Estimates, from a fitted model

For each compound: ML-estimated transverse sound speed [mm/μs]; ML-estimated formation enthalpy [eV/atom]; ML-estimated highest phonon frequency [THz]; ML-estimated temperature of fusion [kelvin]; ML-estimated elastic modulus [GPa]
Na₀.₈Ag₀.₂F: 2.53 -2.57 9.66 961 59
PSnAs: 2.27 -0.10 10.2 815 71
Zn₂SiH₂S₅: 2.64 -0.76 50.9 978 50
MgB₁.₇₉₂N₀.₂₀₈ (P6/mmm): 6.8 -0.36 27.3 1934 270
Cd2SiH2O5: 2.42 -1.82 76.0 1189 75
LiTiNi2Sb2: 2.83 -0.62 10.2 1301 140
MgMn₂C: 3.75 -0.11 19.8 1493 170
Ba₀.₉₂Ni₄Sb₄.₄₂Sn₇.₅₈: 2.35 -0.33 6.33 1058 110
MnCuBi: 1.71 0.02 5.71 892 67
LuBr₃: 1.38 -2.12 6.25 1227 24
Zr0.08Nb1.92AlC: 4.26 -0.56 19.0 2355 280
CuNdSeO: 2.26 -2.16 13.4 1746 90
Al₂(CuGe)₃: 2.53 -0.08 9.24 893 100
ZrMoNi: 2.68 -0.26 9.15 1725 170
CsLaZnSe₃: 1.66 -1.66 6.90 1405 34
ZnSiNi₂P₂ (F4̄3m): 3.33 -0.46 12.6 1233 160
BiGeTe₃: 1.50 -0.18 7.64 840 39
Si3Re5: 2.80 -0.28 13.7 2304 320
Ce₃Mg: 1.60 -0.09 5.86 822 37
Ti₀.₈₅Sc₀.₁₅: 3.20 -0.04 7.76 1723 120
MnInCuSe₃: 1.86 -0.62 7.04 1206 49
K₂Cu₂GeO₅: 2.50 -1.55 23.2 1310 65
TmMo₂: 2.18 -0.04 9.12 2135 140
Li₀.₉Cs₀.₁Br: 1.86 -1.86 6.11 773 32